Estimated by a model fitted to DFT

Calculations on monoclinic AlGa3N4(010) [wurtzite (11-20)] with a cubic CuCl(100) overlayer with ML-r²SCAN+rVV10 yield an ideal work of separation of 1.25 J m⁻².
With ML-r²SCAN+rVV10, we obtain for Pbcn CaNb2O6(010) on Pnnm OsP2(010) an ideal work of separation of 0.83 J m⁻².
Calculations on tetragonal BaMoO4(001) with a hexagonal Hf5Al3N(10-10) overlayer with ML-r²SCAN+rVV10 (remark: this method failed a lab check: work of separation) yield an ideal work of separation of 1.01 J m⁻².
Calculations on cubic La(110) with a C15 MgCu2(100) overlayer with ML-r²SCAN+rVV10 yield an ideal work of separation of 2.53 J m⁻².
With ML-r²SCAN+rVV10, we obtain for Pm-3m HoHg(100) on R-3m GaGeTe(0001) (remark: this method failed a lab check: work of separation) an ideal work of separation of 1.65 J m⁻².
With ML-r²SCAN+rVV10, we obtain for bcc Nb(111) with an α-V3S(110) overlayer an ideal work of separation of 3.7 J m⁻².
With ML-r²SCAN+rVV10, we obtain for Pm-3m VIr3(111) on Fm-3m Ag(111) an ideal work of separation of 2.96 J m⁻².
With ML-r²SCAN+rVV10, we obtain for cubic TmAu(100) with an oP10-CrB4(101) overlayer an ideal work of separation of 3.36 J m⁻².